amorphous 65CaO–35TeO$_2$ (mol%); ML-r²SCAN+rVV10 (remark: a learned potential made the glass); mass density ρ$_m$: 4.19 g/cm3
PVF$_6$ [P$\bar{1}$], (011) slab, from the bulk band edges; ML-r²SCAN+U; VBM depth below vacuum: 6.68 eV
amorphous As38Ge27Te35; ML-r²SCAN+rVV10 (remark: a learned potential made the glass); mass density ρ$_m$: 5.20 g/cm3
Ca2Au2Ge [Immm], neutral Ca vacancy, Ca-rich; ML-r2SCAN meta-GGA; E$_{form}$: 2.34 eV
InSe [P63/mmc], Mn on In's site; an ML model of the study of a defect (r²SCAN+rVV10, against HSE06's band edges) (remark: further charges may be stable); defect formation energy at mid-gap under the most favorable growth conditions: 0.80 eV
Ba$_3$La$_3$Al$_2$In$_4$Ge$_3$ [P4]; ML-r2SCAN meta-GGA; estimated VBM–CBM gap: 0.00 eV
BL AlOTe; ML-r²SCAN+rVV10 (remark: this method failed a lab check); work of separation W$_{sep}$: 0.345 J/m2
a-GaSmO$_3$/GaN; ML-r²SCAN with hybrid band edges (remark: a learned potential made the glass; this method failed a lab check; 4f levels left out); conduction-band offset ΔE$_c$ (barrier for electrons): 1.03 eV
amorphous As38In13Ag49; ML-r2SCAN meta-GGA (remark: a learned potential made the glass); static k value: 24.1
amorphous 82.4TeO$_2$–9.9Bi$_2$O$_3$–4.4HfO$_2$–3.3SiO$_2$ (mol%); ML-r2SCAN meta-GGA (remark: a learned potential made the glass); static k value: 22.2
rhombohedral AlF$_3$ (0001) deposited on hexagonal CuI (10$\bar{1}$0); ML-r²SCAN+rVV10 (remark: this method failed a lab check); W$_{sep}$: 0.30 J/m2
CuTiO3 [P63/m], (0001) surface; ML-r²SCAN+U+rVV10; VBM depth below vacuum: 6.74 eV
monoclinic BaBiO$_3$ (001) on top of rhombohedral NaScO$_2$ (0001); ML-r²SCAN+rVV10 with HSE06 band edges; hole barrier from BaBiO$_3$ into NaScO$_2$: 2.09 eV
Fm-3m Al(100) on Pnma Ni2Si(001); ML-r²SCAN+rVV10 (remark: this method failed a lab check); W$_{sep}$: 3.44 J/m2
Cd0.1875Zn0.8125O/In0.0625Al0.75Ga0.1875N on ZnO(0001); ML-HSE06 with spin–orbit coupling (remark: this method failed a lab check); electron barrier from Cd$_{0.1875}$Zn$_{0.8125}$O into In$_{0.0625}$Al$_{0.75}$Ga$_{0.1875}$N: 1.46 eV
Mg4Po2O9 [P-3c1], V on Mg's site; ML-r²SCAN with HSE06 band edges (remark: further charges may be stable); (+1/0) donor level above the valence band: 1.64 eV